Machine-learning estimates, not calculations

Q: What does ML-predicted r²SCAN+rVV10 give for a bcc Cs (110)/orthorhombic PdGe (101) stack?
A: The work of separation is 1.12 J/m².

Task: estimate the ML-predicted r²SCAN+rVV10 result for Fd-3m CoCr2O4(110) on Pm-3m TlBr(110).
Answer: work of separation 0.67 J/m²

Q: What does ML-predicted r²SCAN+rVV10 give for Fd-3m NdPt2(100) on Fm-3m Au(111)?
A: The work of separation is 2.62 J/m².

Q: What does ML-predicted r²SCAN+rVV10 give for a tetragonal YB4 (100)/M-NdNbO4 (010) stack (remark: this method failed a lab check: work of separation)?
A: The work of separation is 1.55 J/m².

Q: What does ML-predicted r²SCAN+rVV10 give for an orthorhombic NiSi (111)/tetragonal InGaSb2 (001) [zincblende (100)] stack (remark: this method failed a lab check: work of separation)?
A: The work of separation is 1.74 J/m².

Q: What does ML-predicted r²SCAN+rVV10 give for a rhombohedral NaRhO2 (10-14)/cubic TbNiSb (110) stack?
A: The work of separation is 2.22 J/m².

Q: What does ML-predicted r²SCAN+rVV10 give for an α-Ga (100)/cubic Li2Te (111) stack (remark: this method failed a lab check: work of separation)?
A: The work of separation is 0.52 J/m².

Q: What does ML-predicted r²SCAN+rVV10 give for a body-centered cubic Mo (110)/orthorhombic InGaN2 (110) [wurtzite (10-10)] stack (remark: this method failed a lab check: work of separation)?
A: The work of separation is 2.81 J/m².

Q: What does ML-predicted r²SCAN+rVV10 give for a hexagonal LaGa2 (10-12)/cubic TiW (110) [bcc (110)] stack?
A: The work of separation is 2.79 J/m².

Task: estimate the ML-predicted r²SCAN+rVV10 result for a hexagonal Re (10-10)/tetragonal Mo2B (211) stack.
Answer: work of separation 5.37 J/m²

Q: What does ML-predicted r²SCAN+rVV10 give for an orthorhombic TlF (100)/monoclinic Bi2O3 (010) stack?
A: The work of separation is 0.23 J/m².

Task: estimate the ML-predicted r²SCAN+rVV10 result for Pbam Ru5Si3(010) on P63/mmc Ta2AlC(0001).
Answer: work of separation 5.41 J/m²

Q: What does ML-predicted r²SCAN+rVV10 give for I4/mcm Mo5Ge3(101) on Pm-3m TiIr3(111)?
A: The work of separation is 4.63 J/m².

Q: What does ML-predicted r²SCAN+rVV10 give for Cmcm ZrGe2(010) on Pnma NiSi(011)?
A: The work of separation is 2.72 J/m².

Q: What does ML-predicted r²SCAN+rVV10 give for I-42d CuInSe2(110) on P21/m TiS3(001)?
A: The work of separation is 0.23 J/m².

Task: estimate the ML-predicted r²SCAN+rVV10 result for an orthorhombic InOF (011)/monoclinic InTaO4 (11-1) stack.
Answer: work of separation 1.58 J/m²

Task: estimate the ML-predicted r²SCAN+rVV10 result for an orthorhombic Pb2OClF (001)/TiO2 (110) (P42/mnm) stack.
Answer: work of separation 0.77 J/m²

Q: What does ML-predicted r²SCAN+rVV10 give for a rhombohedral Ti8C5 (01-12)/cubic ScSe (100) stack?
A: The work of separation is 1.4 J/m².

Q: What does ML-predicted r²SCAN+rVV10 give for P-62m Yb3Si5(10-11) on I4/mmm VNi3(001)?
A: The work of separation is 3.76 J/m².

Task: estimate the ML-predicted r²SCAN+rVV10 result for a cubic ScAuSn (100)/orthorhombic KAs (001) stack.
Answer: work of separation 0.8 J/m²

Task: estimate the ML-predicted r²SCAN+rVV10 result for Pm-3m CuAu3(100) on Fm-3m Ag(100).
Answer: work of separation 2.97 J/m²

Q: What does ML-predicted r²SCAN+rVV10 give for Fm-3m Pd(111) on Pnma Ni2Si(001)?
A: The work of separation is 4.55 J/m².

Task: estimate the ML-predicted r²SCAN+rVV10 result for Pm-3m BaZrO3(100) on P4/nmm BiOF(001).
Answer: work of separation 0.83 J/m²

Task: estimate the ML-predicted r²SCAN+rVV10 result for a L12 VRh3 (110)/rhombohedral RbSmO2 (10-14) stack (remark: this method failed a lab check: work of separation).
Answer: work of separation 1.57 J/m²

Task: estimate the ML-predicted r²SCAN+rVV10 result for an orthorhombic VB (010)/tetragonal ThOS (001) stack (remark: this method failed a lab check: work of separation).
Answer: work of separation 1.98 J/m²

Q: What does ML-predicted r²SCAN+rVV10 give for fluorite-structured ThO2 (111) covered by Os (0001) (remark: this method failed a lab check: a work of adhesion's change between two substrates)?
A: The work of separation is 1.21 J/m².

Task: estimate the ML-predicted r²SCAN+rVV10 result for a hexagonal Zr (0001)/orthorhombic PtGe (001) stack.
Answer: work of separation 3.73 J/m²

Task: estimate the ML-predicted r²SCAN+rVV10 result for a cubic LaRh2 (110)/distorted antiperovskite Ca3AsN (100) stack (remark: this method failed a lab check: work of separation).
Answer: work of separation 1.81 J/m²

Task: estimate the ML-predicted r²SCAN+rVV10 result for Ag(111) on GaN(11−20) (wurtzite structure) (remark: this method failed its lab check).
Answer: work of separation 1.2 J/m²

Q: What does ML-predicted r²SCAN+rVV10 give for a rhombohedral Al2O3 (0001)/hexagonal ZnO (10-10) stack?
A: The work of separation is 1.71 J/m².

Q: What does ML-predicted r²SCAN+rVV10 give for an orthorhombic NbB (001)/trigonal TiTe2 (0001) stack?
A: The work of separation is 1.36 J/m².

Task: estimate the ML-predicted r²SCAN+rVV10 result for a tetragonal Sr3Ti2O7 (001)/tetragonal SrO2 (001) stack.
Answer: work of separation 0.55 J/m²